Estimated by a model fitted to DFT

[surrogate r2SCAN+rVV10] WN(10-10)/SrO(100) stack (remark: this method failed a lab check: work of separation): work of separation per unit area = 0.78 J/m2
[surrogate r2SCAN+rVV10] Na(110)/ErAs(100) stack: work of separation per unit area = 0.72 J/m2
[surrogate r2SCAN+rVV10] MgB2(10-11)/TlBiTe2(10-14) stack (remark: this method failed a lab check: work of separation): work of separation per unit area = 1.2 J/m2
[surrogate r2SCAN+rVV10] Co2MnGa(100)/SrMg(100) stack: work of separation per unit area = 3.02 J/m2
[surrogate r2SCAN+rVV10] NbPd3(001)/CuSe2(010) stack: work of separation per unit area = 3.01 J/m2
[surrogate r2SCAN+rVV10] AgAlO2(10-10)/TiPtGe(100) stack: work of separation per unit area = 1.4 J/m2
[surrogate r2SCAN+rVV10] MoP2(010)/NbRu(101) stack: work of separation per unit area = 3.37 J/m2
[surrogate r2SCAN+rVV10] B6P(10-11)/ZnTe(110) stack: work of separation per unit area = 1.4 J/m2